Estimates for ideal, clean interfaces

With ML-r2SCAN+rVV10, we obtain for the cubic ScAs(100)/cubic Co$_2$FeAl(100) interface a work of separation W$_{sep}$ of 3.67 J/m2.
Calculations on the cubic VIr$_3$(110)/cubic BaO(100) interface with ML-r2SCAN+rVV10 (remark: this method failed a lab check: work of separation) yield a work of separation W$_{sep}$ of 1.47 J/m2.
Calculations on the cubic HfMo$_2$(100)/cubic ZrW$_2$(100) interface with ML-r2SCAN+rVV10 yield a work of separation W$_{sep}$ of 7.16 J/m2.
With ML-r2SCAN+rVV10, we obtain for the monoclinic Ba$_2$ZnO$_3$(001)/rhombohedral CaSnO$_3$(01-12) interface a work of separation W$_{sep}$ of 1.37 J/m2.
With ML-r2SCAN+rVV10, we obtain for P42/mnm Ti2N(111) on I4/m CsAgO(110) (remark: this method failed a lab check: work of separation) a work of separation W$_{sep}$ of 2.57 J/m2.
With ML-r2SCAN+rVV10, we obtain for the cubic Rb$_2$Te(111)/rhombohedral InF$_3$(0001) interface a work of separation W$_{sep}$ of 0.51 J/m2.
Calculations on Fm-3m NaI(100) on R-3m NaHF2(01-12) with ML-r2SCAN+rVV10 yield a work of separation W$_{sep}$ of 0.26 J/m2.
Calculations on the tetragonal Cu2ZnGeS4(110)/orthorhombic Sc2S3(001) interface with ML-r2SCAN+rVV10 yield a work of separation W$_{sep}$ of 0.87 J/m2.
Calculations on P63/mmc CrSb(0001) on Fm-3m Co2FeAl(110) with ML-r2SCAN+rVV10 yield a work of separation W$_{sep}$ of 2.93 J/m2.
Calculations on P4/nmm BaHBr(001) on Fm-3m KCl(110) with ML-r2SCAN+rVV10 yield a work of separation W$_{sep}$ of 0.22 J/m2.
Calculations on the trigonal Sb$_2$Te(0001)/hexagonal Tl(0001) interface with ML-r2SCAN+rVV10 yield a work of separation W$_{sep}$ of 0.54 J/m2.
With ML-r2SCAN+rVV10, we obtain for the trigonal NiTe$_2$(0001)/tetragonal Ta$_3$B$_2$(100) interface a work of separation W$_{sep}$ of 2.23 J/m2.